| Crystal | Method | Remark | Work of separation [J/m²] |
|---|---|---|---|
| Ca-ended calcium titanate (010) with a lead(001) overlayer | ML-r²SCAN+rVV10 | this method failed a lab check | 0.47 |
| zirconium carbide (110) with a lead(111) overlayer | ML-r²SCAN+rVV10 | this method failed a lab check | 2.29 |
| Mo-ended trimolybdenum silicide (110) with a scandium trialuminide (111) overlayer | ML-r²SCAN+rVV10 | this method failed a lab check | 3.81 |
| Nb(110) on RuO2(110) (rutile structure) | ML-r²SCAN+rVV10 | this method failed a lab check | 4.85 |
| corundum-type gallium oxide (0001) with an osmium(0001) overlayer | ML-r²SCAN+rVV10 | this method failed a lab check | 1.38 |
| quartz-type silica(0001) with a magnesium(0001) overlayer | ML-r²SCAN+rVV10 | this method failed a lab check | 0.19 |
| graphite-type carbon(0001) with a palladium(111) overlayer | ML-r²SCAN+rVV10 | this method failed a lab check | 0.64 |
| Al3Sc(111) on SrVO3(110) (cubic perovskite structure) | ML-r²SCAN+rVV10 | this method failed a lab check | 1.60 |
| tantalum monoboride (111) with a molybdenum(110) overlayer | ML-r²SCAN+rVV10 | this method failed a lab check | 5.19 |
| lithium fluoride (001) with a vanadium(110) overlayer | ML-r²SCAN+rVV10 | this method failed a lab check | 0.33 |
| Ti-ended pentatitanium trisilicide (10$\bar{1}$1) with an iridium(001) overlayer | ML-r²SCAN+rVV10 | this method failed a lab check | 5.68 |
| yttrium orthoaluminate (001) with a bismuth(0001) overlayer | ML-r²SCAN+rVV10 | this method failed a lab check | 0.40 |
| magnesium orthosilicate (100) with an iron(110) overlayer | ML-r²SCAN+rVV10 | this method failed a lab check | 1.17 |
| Ce(001) on HfO2(111) (baddeleyite structure) | ML-r²SCAN+rVV10 | this method failed a lab check | 1.68 |
| RuAl(110) on MgF2(110) (rutile structure) | ML-r²SCAN+rVV10 | this method failed a lab check | 0.58 |
| molybdenum monocarbide (10$\bar{1}$1) with a niobium(110) overlayer | ML-r²SCAN+rVV10 | this method failed a lab check | 4.45 |
| platinum silicide (111) with a silver(001) overlayer | ML-r²SCAN+rVV10 | this method failed a lab check | 2.14 |
| TiO2-ended strontium titanate (001) with a gold(001) overlayer | ML-r²SCAN+rVV10 | this method failed a lab check | 0.93 |
| Ag(001) on KTaO3(110) (cubic perovskite structure) | ML-r²SCAN+rVV10 | this method failed a lab check | 0.62 |
| K-ended potassium magnesium fluoride (001) with a gold(001) overlayer | ML-r²SCAN+rVV10 | this method failed a lab check | 0.35 |
| Hf-ended strontium hafnate (101) with an osmium(0001) overlayer | ML-r²SCAN+rVV10 | this method failed a lab check | 1.62 |
| magnesium carbonate (10$\bar{1}$4) with a gold(111) overlayer | ML-r²SCAN+rVV10 | this method failed a lab check | 0.44 |
| barium sulfate (001) with a strontium(001) overlayer | ML-r²SCAN+rVV10 | this method failed a lab check | 0.48 |
| zinc metatitanate (0001) with a niobium(110) overlayer | ML-r²SCAN+rVV10 | this method failed a lab check | 2.02 |